Within ML-HSE06 with spin–orbit coupling, the AlP0.6875As0.3125/AlP heterojunction, (110) orientation, at the in-plane lattice constant of Al0.375Ga0.625P (remark: this method failed a lab check) is found to have a valence band step from the second layer to the first layer of 0.30 eV. amorphous 53.4In2O3·19La2O3·27.6MgO was studied in ML-r2SCAN+rVV10 (remark: a learned potential made the glass), where its material density equals 6.27 g/cm3. Within ML-r²SCAN, Au with H in solid solution (450 K) is found to have a grain boundary segregation free energy of -0.15 eV. Al vacancy hopping in cubic ordered AlSb0.25As0.75 (space group P-43m, #215) (ion charge: 3, path: the easiest) was studied in ML-HSE06 on a learned potential's paths, where its diffusion barrier equals 1.62 eV. LiVSiO4 (space group Cmcm) was studied in ML-r²SCAN, where its optical dielectric constant equals 3.86. Within ML-r²SCAN, a-SiO2/a-HfO2 (oxide layer: 75% Pm + 25% U) (remark: a learned potential made the glass; this method failed a lab check; the HfO2 is largely crystalline) is found to have a ΔVt of -0.365 V. triclinic CuAg2GeTe4 (space group P-1, #2) was studied in ML-r2SCAN+rVV10, where its compression modulus equals 43.7 GPa. Pb(001) on CoSi2(110) (fluorite structure) was studied in ML-r2SCAN+rVV10 (remark: this method failed a lab check), where its W_sep equals 1.51 J/m^2. Within ML-r2SCAN+D3, amorphous Ge20Si55As8Sb17 (remark: a learned potential made the glass) is found to have a formation energy E_f of -0.19 eV atom⁻¹. amorphous Ho0.8Hf0.2O1.37N0.15 on Si was studied in ML-r2SCAN with hybrid band edges (remark: a learned potential made the glass; this method failed a lab check; 4f levels left out), where its conduction-edge offset (insulator relative to the semiconductor) equals 1.53 eV. rhombohedral NiBr2 (0001) deposited on rhombohedral YOF (01-12), coincidence cell 2 was studied in ML-r2SCAN+rVV10 (remark: this method failed a lab check), where its W_sep equals 0.26 J/m^2. tetragonal Na2SrAl2SiO12P2 (space group I41/acd, #142) was studied in ML-r²SCAN, where its modulus of elasticity in shear equals 87 GPa. tetragonal SnCa2CsO4Cl (space group I4/mcm, #140) was studied in ML-r2SCAN+rVV10 (remark: without LO-TO splitting), where its ω_max(Γ) equals 700 cm⁻¹. Within ML-HSE06, rhombohedral SiGe8 (space group R-3c, #167) is found to have an optical dielectric constant of 14.5. The Bi vacancy in monoclinic bismuth zirconium oxide (Bi4Zr3O12) (space group Pc, #7) (defect formation energy minimized over growth conditions) was studied in ML-r2SCAN with HSE06 band edges (remark: further charges may be stable), where its formation energy (E_F = E_g/2) equals 0.49 eV. Within ML-r2SCAN+rVV10 with HSE06 band edges, a Ba self-interstitial in cubic BiAgAlBa5Sb3 (space group Fm-3m, #225) (remark: further charges may be stable) is found to have a trap level E_t − E_v (+/0) of 0.72 eV. Within ML-r2SCAN+rVV10, hexagonal rhenium carbide (Re2C) (space group P63/mmc, #194) is found to have an estimated energy band gap of 0.00 eV. amorphous Bi18S82 was studied in ML-r2SCAN+rVV10 (remark: a learned potential made the glass), where its material density equals 3.32 g/cm3. A Fe interstitial defect in rhombohedral magnesium carbonate (MgCO3) (space group R-3c, #167) was studied in ML-HSE06 (remark: further charges may be stable), where its trap level E_t − E_v (+/0) equals 4.89 eV. Within ML-HSE06 with spin–orbit coupling, In0.3125Ga0.6875As/InAs0.625P0.375 on InP(001) (remark: this method failed a lab check) is found to have a conduction band step from the first layer to the second layer of -0.02 eV. The (001) facet of orthorhombic titanium cobalt germanide (TiCoGe) (space group Pnma, #62) was studied in ML-r²SCAN, where its surface energy σ equals 2.32 J/m^2. a ScSn2/GaN (0001) Schottky contact was studied in ML-r2SCAN with HSE06 band edges (remark: this method failed a lab check), where its Schottky barrier to the conduction band equals 0.88 eV. Al on Si's site in Cd2GeSiP4 (space group I-4) was studied in ML-r2SCAN with HSE06 band edges (remark: further charges may be stable), where its trap level E_t − E_v (0/-) equals 0.04 eV. Within ML-r2SCAN+U, orthorhombic MnBa2Si2O7 (space group Pcca, #54) is found to have a CBM effective mass of 0.49 mₑ.